Estimates for ideal, clean interfaces

P63/mmc Hf(0001) on F-43m ScAuSn(110) by estimated r2SCAN+rVV10 (remark: this method failed a lab check: work of separation) -> work of separation W_sep 3.18 J/m2
Nb3Se4(10-10)/Pt2Te3(0001) stack by estimated r2SCAN+rVV10 -> work of separation W_sep 0.85 J/m2
rhombohedral GeTe(11-20)/RbO(001) stack by estimated r2SCAN+rVV10 -> work of separation W_sep 0.33 J/m2
TiC(100)/cubic GeTe(100) stack by estimated r2SCAN+rVV10 (remark: this method failed a lab check: work of separation) -> work of separation W_sep 1.03 J/m2
PdCoO2(0001)/PtGe2(010) stack by estimated r2SCAN+rVV10 -> work of separation W_sep 3.8 J/m2
Pm-3m ScPt3(111) on I4/mmm ZrAl3(001) by estimated r2SCAN+rVV10 -> work of separation W_sep 4.1 J/m2
Ta2O5(100)/MgSiN2(010) stack by estimated r2SCAN+rVV10 -> work of separation W_sep 2.69 J/m2
Pb(111) in contact with ZrO2(001) (baddeleyite type) by estimated r2SCAN+rVV10 (remark: this method failed a lab check: a work of adhesion's change between two substrates) -> work of separation W_sep 0.47 J/m2
Pm-3m LaB6(111) on Fm-3m K2Pt(111) by estimated r2SCAN+rVV10 (remark: this method failed a lab check: work of separation) -> work of separation W_sep 0.8 J/m2
V(110) in contact with rutile-structured IrO2(100) by estimated r2SCAN+rVV10 (remark: this method has passed no lab check, and failed one on pairs that react) -> work of separation W_sep 5.95 J/m2
Bi2TeO6(010)/InS(100) stack by estimated r2SCAN+rVV10 -> work of separation W_sep 0.52 J/m2
Ni3Sn4(001)/ZnSe(100) stack by estimated r2SCAN+rVV10 (remark: this method failed a lab check: work of separation) -> work of separation W_sep 0.83 J/m2